compound; symmetry; case; method; surface energy [J/m2]
Sr3MgTiN4; Pnna; (101) surface; ML-r2SCAN meta-GGA; 1.05
Cr2N3; P21/m; (100) surface; ML-r2SCAN meta-GGA; 1.57
(110) Li3Zn4Ge4 surface; I-43m, #217; -; ML-DFT (PBEsol); 0.66
(10-1) Pr2MgPtO6 surface; P-1, #2; -; ML-r2SCAN meta-GGA; 1.64
(2-1-16) Bi3MoO6 surface; R3, #146; -; ML-r2SCAN meta-GGA; 0.46
(10-11) ZnRh2SnO6 surface; P-3m1, #164; -; ML-r2SCAN meta-GGA; 1.26
(010) Fe2PtO surface; C2, #5; -; ML-r2SCAN meta-GGA; 1.21
(100) NdNiTl surface; Pnma, #62; -; ML-DFT (PBEsol); 1.18
Ta5Ni4Se2; I4/mmm; (110) surface; ML-r²SCAN+rVV10; 1.30
MoB3 (molybdenum triboride); P-6m2, #187; (11-21) surface plane; ML-r2SCAN meta-GGA; 3.19
(011) Ba3WP4 surface; Pbca, #61; -; ML-r²SCAN+rVV10; 0.61
CaMg2Se3; P-3m1; (0001) surface; ML-r²SCAN+rVV10; 0.76